{"formula": "non-crystalline Si₀.₉₂Zr₀.₀₈OxNy (N/(N+O) = 0.2)", "xc": "ML-r2SCAN with HSE06's shift", "remark": "a learned potential made the glass; this method failed a lab check", "predicted Tauc gap [eV]": 4.70}